ML-r²SCAN gives the (131) surface of RaZn2Si2O7 in Cmcm (from the bulk band edges) an ionization potential of 6.9 eV. ML-HSE predicts that ZnSb₂ (0 1 0) in P2₁/c, monoclinic (from the bulk band edges) has an ionization potential of 4.6 eV. ML-r²SCAN predicts that the (210) surface of LiNH2SO3 in Pbcm (from the bulk band edges) has an ionization potential of 7.6 eV. ML-HSE predicts that La₂InGaO₆ (1 0 -1) in P2₁/c, monoclinic (from the bulk band edges) has an ionization potential of 6.9 eV. ML-HSE gives the (1 1 0) face of BaSnF₆ (barium hexafluorostannate) in Fm-3m, cubic (from the bulk band edges) an ionization potential of 11.0 eV. ML-r2SCAN+rVV10 predicts that BiSnBS₄ (1 0 0) in P2₁, monoclinic (from the bulk band edges) has an ionization potential of 5.6 eV. ML-HSE predicts that the (10-11) surface of Sc15In32SbO72 in P3 (from the bulk band edges) has an ionization potential of 5.6 eV. ML-r²SCAN gives CdSiAsP (1 1 0) in I2₁2₁2₁, orthorhombic (from the bulk band edges) an ionization potential of 5.3 eV. ML-HSE gives the (100) surface of WSb2O6 in P-1 (from the bulk band edges) an ionization potential of 6.7 eV. ML-r2SCAN+rVV10 predicts that vacancy-ordered double perovskite cesium hafnium chloride (1 1 1) (from the bulk band edges) has an ionization potential of 7.1 eV. ML-HSE gives the (110) surface of CaMgRh2O5 in Pnnm (from the bulk band edges) an ionization potential of 5.2 eV. ML-HSE predicts that Ra₃Pr₄O₉ (02-21) in R32, rhombohedral (from the bulk band edges) (remark: 4f levels left out) has an ionization potential of 4.4 eV. ML-HSE gives the (1 1 1) face of Li₃AlN₂ (lithium aluminum nitride) in Ia-3, cubic (from the bulk band edges) an ionization potential of 3.9 eV. ML-HSE predicts that YAuSnSe₃ (2 1 0) in Pnma, orthorhombic (from the bulk band edges) has an ionization potential of 5.1 eV. ML-r2SCAN+rVV10 gives AgCd₂InS₄ (1 0 1) in I-42m, tetragonal (from the bulk band edges) an ionization potential of 6.0 eV. ML-r2SCAN+rVV10 gives K₂MnSb₂Se₆ (0 0 1) in P2₁/c, monoclinic (from the bulk band edges) an ionization potential of 4.8 eV. ML-r²SCAN predicts that Y₂BeAlBO₇ (1 0 -1) in P2₁, monoclinic (from the bulk band edges) has an ionization potential of 6.7 eV. ML-r2SCAN+rVV10 predicts that Rb₂K₂HgAs₂ (10-11) in R-3m, rhombohedral (from the bulk band edges) has an ionization potential of 2.2 eV. ML-r²SCAN predicts that the (041) surface of Sr2CuF6 in Cmce (from the bulk band edges) has an ionization potential of 6.8 eV. ML-HSE predicts that Ba₄P₂O (1 1 0) in I4/mmm, tetragonal (from the bulk band edges) has an ionization potential of 2.2 eV. ML-HSE predicts that Tl₂PbGeS₄ (1 0 0) in P2₁/c, monoclinic (from the bulk band edges) has an ionization potential of 5.4 eV. ML-r²SCAN predicts that the (331) surface of Ca2Ge in Fm-3m (from the bulk band edges) has an ionization potential of 3.3 eV. ML-HSE predicts that CuSiAsS (01-18) in R3m, rhombohedral (from the bulk band edges) has an ionization potential of 5.2 eV. ML-HSE gives Ba₃Tc₂O₈ (11-23) in R-3m, rhombohedral (from the bulk band edges) an ionization potential of 4.7 eV. ML-HSE predicts that C₁₂H₁₂N₈NiO (0 0 1) in P-1, triclinic (from the bulk band edges) has an ionization potential of 6.2 eV. ML-HSE predicts that the (110) surface of NdMnSbO in P4/nmm (from the bulk band edges) (remark: 4f levels left out) has an ionization potential of 4.2 eV. ML-HSE predicts that Hf₃Pt₄Bi₂Sb₂ (1 0 3) in I-42m, tetragonal (from the bulk band edges) has an ionization potential of 4.4 eV. ML-HSE predicts that the (0 0 1) face of ZnSb₂F₁₂ (zinc hexafluoroantimonate) in P-1, triclinic (from the bulk band edges) has an ionization potential of 12.1 eV. ML-r2SCAN+U predicts that Tl₂LiVCl₆ (1 0 -1) in C2/m, monoclinic (from the bulk band edges) has an ionization potential of 6.5 eV. ML-HSE gives rhombohedral dysprosium oxyfluoride (01-12) (from the bulk band edges) (remark: 4f levels left out) an ionization potential of 7.8 eV. ML-HSE gives the (1 1 0) face of MgSe (magnesium selenide) in F-43m, cubic (from the bulk band edges) an ionization potential of 6.9 eV. ML-r²SCAN predicts that Sr₈Al₁₀O₅(BO₃)₁₂ (0 0 1) in P-1, triclinic (from the bulk band edges) has an ionization potential of 5.7 eV.